At the ML-r²SCAN level, Li$_{2}$CdS$_{2}$ [P3m1, No. 156] (remark: without LO-TO splitting) shows a top optical phonon of 405 cm-1.
According to ML-r²SCANh, Ba2Ti3O8 [P31] (remark: without LO-TO splitting) has a top optical phonon of 810 cm-1.
According to ML-r²SCAN+U, CaMg3Mn4Si2Ge6O24 [C2/c] (remark: without LO-TO splitting) has a top optical phonon of 949 cm-1.
At the ML-r²SCAN+rVV10 level, Ba3As2S8 [P21/c] (remark: without LO-TO splitting) shows a top optical phonon of 446 cm-1.
According to ML-r²SCAN+U, CaGaH6 [P-1] (remark: without LO-TO splitting) has a top optical phonon of 2270 cm-1.
At the ML-r²SCAN+rVV10 level, Re$_{3}$SbCl$_{12}$O$_{3}$ [C2/m, No. 12] (remark: without LO-TO splitting) shows a top optical phonon of 939 cm-1.
According to ML-r²SCAN, SrSbO$_{2}$Br [Cmcm, No. 63] (remark: without LO-TO splitting) has a top optical phonon of 605 cm-1.
At the ML-PBE0 level, CsReO$_{4}$ [Pnma, No. 62] (remark: without LO-TO splitting) shows a top optical phonon of 1026 cm-1.